# Neural-network predictions for known or invented materials

compound; space group; theory; remark; result
AuPb2 contact on diamond(001); -; ML-r2SCAN with HSE06 band edges; this method failed a lab check; n-type Schottky barrier height 4.34 eV
AuMg5Ba6(10-14) surface; R-3c; ML-DFT (r2SCAN); -; electron work function 2.45 eV